Estimates for ideal, clean interfaces

P6$_3$/mmc Pm(0001)/P4$_2$/mnm MgF$_2$(110) interface / surrogate r2SCAN+rVV10 (remark: this method failed a lab check: work of separation) / W$_{sep}$: 0.9 J/m2
Cmcm ZrTe$_5$(010)/I4/mmm La$_2$O$_2$Te(101) interface / surrogate r2SCAN+rVV10 (remark: this method failed a lab check: work of separation) / W$_{sep}$: 0.43 J/m2